{"formula": "hexagonal MgB2(0001) covered by hexagonal MnSb(10-11)", "xc": "ML-r2SCAN+rVV10", "remark": "this method failed a lab check", "separation work [J/m^2]": 3.0}
{"formula": "BaCo(SO4)2", "sg": "P-1", "xc": "ML-r2SCAN+U", "remark": "without LO-TO splitting", "ω_max(Γ) [1/cm]": 1222}
{"formula": "cubic CaPd3", "sg": "I-43m", "case": "(221) surface", "xc": "ML-DFT-r2SCAN", "work function [eV]": 3.7}
{"formula": "BaxSr1−xHfO3 (x = 0.5)/Sr0.5Ca0.5Zr0.75Ti0.25O3 heterojunction (substrate: La0.5Bi0.5ScO3(001))", "xc": "an ML model of a dielectric-dependent hybrid with spin–orbit coupling", "remark": "this method failed a lab check", "valence-band offset (Ba0.5Sr0.5HfO3 minus Sr0.5Ca0.5Zr0.75Ti0.25O3) [eV]": -0.2}
{"formula": "melt-quenched amorphous Se54Te21Ge17Si8", "xc": "ML-DFT-HSE06", "remark": "a learned potential made the glass", "estimated bandgap energy with band tails omitted [eV]": 2.0}
{"formula": "tetragonal CuCr8Mn3LaCaO19", "sg": "P-4m2", "xc": "ML-r2SCAN+U", "bulk modulus [GPa]": 193}
{"formula": "melt-quenched amorphous Al61P15H12C12 (2.239 g/cm3)", "xc": "ML-r2SCAN+rVV10", "remark": "a learned potential made the glass", "formation energy relative to the pure elements [eV per atom]": -0.1}
{"formula": "Pm-3m FeCo(110) on R-3c Cr2O3(01-12)", "xc": "ML-r2SCAN+rVV10 with HSE06 band edges", "remark": "this method failed a lab check", "n-type Schottky barrier [eV]": 1.8}
{"formula": "amorphous Si47Ge26Co20Al7 oxide", "xc": "ML-r2SCAN+rVV10", "remark": "a learned potential made the glass", "Young's modulus [GPa]": 60}
{"formula": "In0.5Al0.5As0.8125Sb0.1875/AlP1−xSbx (x = 0.3125) heterojunction (substrate: InP(001))", "xc": "ML-HSE06 with spin–orbit coupling", "remark": "this method failed a lab check", "conduction-band offset (AlP0.6875Sb0.3125 minus In0.5Al0.5As0.8125Sb0.1875) [eV]": -0.1}
{"formula": "orthorhombic Zn10ZrLa", "sg": "Pmmm", "xc": "ML-DFT-r2SCAN", "unscreened plasma frequency [eV]": 4.0}
{"formula": "ZnSe/AlxGa1−xAs (x = 0.125) heterojunction (substrate: GaAs(001))", "xc": "ML-HSE06 with spin–orbit coupling", "remark": "this method failed a lab check", "valence-band offset (ZnSe minus Al0.125Ga0.875As) [eV]": -0.9}
{"formula": "Fm-3m NaF(100) on P63/m Si3N4(10-10)", "xc": "ML-r2SCAN+rVV10 with HSE06 band edges", "valence-band offset (NaF minus Si3N4) [eV]": -4.1}
{"formula": "Au", "sg": "Fm-3m", "case": "dilute P solute", "xc": "ML-DFT-r2SCAN", "heat of solution ΔH_sol from the pure element [eV]": 1.4}
{"formula": "AgHgSeI", "sg": "P212121", "xc": "ML-r2SCAN+rVV10", "remark": "without LO-TO splitting", "ω_max(Γ) [1/cm]": 228}
{"formula": "orthorhombic Ag4Sc3Ge4", "sg": "Immm", "xc": "ML-DFT-r2SCAN", "estimated VBM–CBM gap [eV]": 0.0}
{"formula": "monoclinic BaBiO3(10-1) covered by cubic HfC(100)", "xc": "ML-r2SCAN+rVV10", "remark": "this method failed a lab check", "separation work [J/m^2]": 1.9}
{"formula": "melt-quenched amorphous MgO-Al2O3-Ta2O5 (molar ratio 79.5:15.1:5.4)", "xc": "ML-DFT-HSE06", "remark": "a learned potential made the glass", "estimated bandgap with tail states [eV]": 4.8}
{"formula": "tetragonal NiMn", "sg": "P4/mmm", "case": "(111) surface", "xc": "ML-DFT-r2SCAN", "OOH adsorption energy using the regularized-restored SCAN (r²SCAN) functional [eV]": 2.7}
{"formula": "trigonal Hf3ScMnN5", "sg": "P3m1", "xc": "ML-DFT-r2SCAN", "estimated VBM–CBM gap [eV]": 0.0}
{"formula": "interface between Nb4N5 and AlP(001)", "xc": "ML-DFT-r2SCAN", "interfacial energy σ [J/m^2]": 1.4}
{"formula": "Al2VO4(AsO4)", "sg": "I-4m2", "case": "(100) surface, from the bulk band edges", "xc": "ML-DFT-r2SCAN", "ionization potential [eV]": 8.5}
{"formula": "Ti3Cu2Mn", "sg": "Cmmm", "xc": "ML-DFT-r2SCAN", "unscreened plasma frequency [eV]": 3.4}
{"formula": "trigonal Mg3Au5ReSb3As6", "sg": "P-3", "case": "(10-11) surface", "xc": "ML-DFT-r2SCAN", "surface energy σ [J/m^2]": 0.5}
{"formula": "trigonal SiTe2(10-10)/tetragonal KAgO(101) interface", "xc": "ML-r2SCAN+rVV10 with HSE06 band edges", "remark": "this method failed a lab check", "n-type Schottky barrier [eV]": 2.0}
{"formula": "melt-quenched amorphous MgO-Ta2O5-Al2O3 (molar ratio 67.5:19.9:12.6)", "xc": "ML-DFT-HSE06", "remark": "a learned potential made the glass", "estimated bandgap with tail states [eV]": 5.0}
{"formula": "rhombohedral SrCdScOHS3", "sg": "R-3m", "xc": "ML-HSEsol", "estimated VBM–CBM gap [eV]": 3.1}
{"formula": "amorphous As40Ga14Se46", "xc": "ML-r2SCAN+D3", "remark": "a learned potential made the glass", "energy of formation (E_form) [eV per atom]": -0.2}
{"formula": "Zr2CoNi3Bi4", "sg": "P2/c", "xc": "ML-DFT-r2SCAN", "unscreened plasma frequency [eV]": 2.4}
{"formula": "P4/nmm SnO(001) on P42/ncm AuBr(001)", "xc": "ML-r2SCAN+rVV10", "remark": "this method failed a lab check", "separation work [J/m^2]": 0.2}
{"formula": "melt-quenched amorphous Si0.92Ca0.08O1.54N0.25", "xc": "ML-r2SCAN+rVV10", "remark": "a learned potential made the glass", "formation energy relative to the pure elements [eV per atom]": -2.7}
{"formula": "β-(InxGa1−x)2O3 (x = 0.125)/β-Al0.25In0.25Ga1.5O3 heterojunction (substrate: β-Al0.25In0.5Ga1.25O3(010))", "xc": "an ML model of a dielectric-dependent hybrid with spin–orbit coupling", "remark": "this method failed a lab check", "conduction-band offset (β-Al0.25In0.25Ga1.5O3 minus β-In0.25Ga1.75O3) [eV]": 0.2}